# Predictions of a model fitted to DFT

formula & space group & case & functional & remark & result \\
\hline
HfAu4Al2 & R-3m & - & ML-r²SCAN & - & estimated band gap 0.00 eV \\
YIn3(BO3)4 & R3 & - & ML-r2SCAN+U and HSE06 & - & optical dielectric constant 3.24 \\
C4H6CdN8 & I4_1/a & (100) slab, from the bulk band edges & ML-HSE06 & - & IP 7.61 eV \\
GdCrSb3 & Pbcm & - & ML-HSE06 & - & estimated band gap 0.00 eV \\
Ag2ZnGeO2S2 & C2 & - & ML-HSE06 & - & estimated band gap 1.66 eV \\
CuGaS2 (copper gallium disulfide) & Pna2_1 & - & ML-HSE06 & - & estimated band gap 2.26 eV \\
NiMn(BO3)2 & R-3 & (2-1-13) slab, from the bulk band edges & ML-r2SCAN+U & - & IP 7.76 eV \\
KHg5Cl11 & C2/m & - & ML-r2SCAN+rVV10 & - & enthalpy of formation -1.03 eV per atom \\
Zn0.6875Cd0.3125Se/Ge on Zn0.75Cd0.25Se(001) & - & - & ML-HSE06+SOC & this method failed a lab check & valence band offset ΔEv (positive if lower in the second layer) -1.43 eV \\
AuGaBi3 & Ima2 & (001) slab & ML-r²SCAN & - & vacuum work function 4.03 eV \\
Fr2In2As2O & C2/m & - & ML-r2SCAN+rVV10 & - & mh* 0.98 m0 \\
amorphous Zn52Ga33Si15 oxide & - & - & ML-r2SCAN+rVV10 & a learned potential made the glass & energy of formation ΔEf -1.99 eV per atom \\
Hf3Cu gate electrode on HfO2 & - & - & ML-r²SCAN & a learned potential made the glass & unrelaxed work of separation 3.70 J m-2 \\
CaMnO2Cl & C2/m & - & ML-PBEsol+U & without LO-TO splitting & highest phonon wavenumber at q = 0 (without LO–TO splitting) 618 cm⁻¹ \\
P2/c ScNbO4(010) on Pm-3m SrTiO3(110) & - & - & ML-r2SCAN+rVV10 with HSE06 band edges & - & valence band offset ΔEv (positive if lower in the substrate) -0.62 eV \\
a-Si33.9Zr6.5O17.3N42.3 & - & - & ML-r2SCAN with HSE06's shift & a learned potential made the glass; this method failed a lab check & estimated optical band gap (Tauc) 3.61 eV \\
bilayer CaMgP2Se6 & - & - & ML-r2SCAN+rVV10 & this method failed a lab check & separation work 0.222 J m-2 \\
Ti11Al2InCo2Pd & P-62m & (11-20) slab & ML-r²SCAN & - & vacuum work function 3.81 eV \\
largely disordered Al3Hf on amorphous HfO2 & - & - & ML-r²SCAN & a learned potential made the glass & unrelaxed work of separation 2.32 J m-2 \\
RbNaV2O6 & C2/c & - & ML-r²SCAN & - & conduction-band effective mass 7.8 m0 \\
Ca2SiSe4 & I4/mmm & Si vacancy, in the growth that favours it most & ML-r2SCAN with HSE06 band edges & further charges may be stable & formation energy for EF in the middle of the band gap 1.23 eV \\
KPdPaS3 & Cmcm & - & ML-r2SCAN+rVV10 & - & mh* 1.74 m0 \\
Li26YAu27 & Pm-3m & - & ML-r²SCAN & - & bulk modulus 66 GPa \\
MgCoS2 & Pmn2_1 & - & ML-r2SCAN+rVV10 and PBEsol & - & optical dielectric constant 7.02 \\